Rb4ThCr4O16 (space group C2/c), Rb on Th's site by ML-r²SCAN with HSE06 band edges (remark: further charges may be stable) → (1+/0) donor level above the valence band 1.27 eV
KTc3O6F10 (space group P4/nmm) by ML-r2SCAN meta-GGA → conduction-band effective mass 26.1 m_0
NbGa₃ (112) on a GaF₃ (01-12) substrate by ML-r²SCAN+rVV10 (remark: this method failed a lab check) → ideal work of separation 0.95 J m⁻²
K₂Ba₃Mg₁₀Cu₁₈Ni₂₇ (space group P-4m2, No. 115) by ML-r2SCAN meta-GGA → bulk resistivity at room temperature 17.3 μΩ-cm
NaNbOI₄ (space group C2, No. 5) by ML-r²SCAN+rVV10 (remark: without LO-TO splitting) → highest Γ-point phonon frequency 610 cm^-1
GdY₂SbO₇ (space group P2₁/c, No. 14) by ML-HSE06 hybrid DFT → ε_inf 3.84
amorphous Ga72Hf21Ag7 oxide by ML-r²SCAN+rVV10 (remark: a learned potential made the glass) → density 6.41 g/cm3
β-Ga₁.₅Al₀.₅O₃/β-In₀.₅Al₁.₅O₃ grown on β-In₀.₂₅Ga₁.₇₅O₃(010) by an ML model of a dielectric-dependent hybrid + SOC (remark: this method failed a lab check) → valence band discontinuity ΔEv (positive if higher in β-Al₀.₅Ga₁.₅O₃) 0.34 eV
PtTe (space group Fm-3m, No. 225), (111) slab by ML-r²SCAN+rVV10 → workfunction 4.80 eV
NaCaP (space group F-43m, No. 216), interstitial P by ML-r²SCAN+rVV10 with HSE06 band edges (remark: further charges may be stable) → (1+/0) donor level above the valence band 0.89 eV
Ba₈Ca₆Pt (space group R-3, No. 148) by ML-r2SCAN meta-GGA → compression modulus 11.5 GPa
TiZn₂/3C-SiC (110) stack by ML-r2SCAN meta-GGA → energy per unit interface area 1.82 J m⁻²
Zn₄SeS₃ (space group R3m, No. 160), Al replacing Zn by ML-HSE06 hybrid DFT (remark: further charges may be stable) → (1+/0) donor level above the valence band 2.73 eV
HfW₂/InP (110) stack by ML-r2SCAN meta-GGA → energy per unit interface area 0.24 J m⁻²
Cu₄Te₃SF₁₆ (space group P1, No. 1), (112) slab by ML-r2SCAN meta-GGA → E_vac − E_VBM 6.08 eV
amorphous lanthanum silicon indium oxide (La₀.₃₅Si₀.₃₄In₀.₃₁O₁.₆₇) by ML-r²SCAN+rVV10 (remark: a learned potential made the glass) → Young's modulus (Y) 81 GPa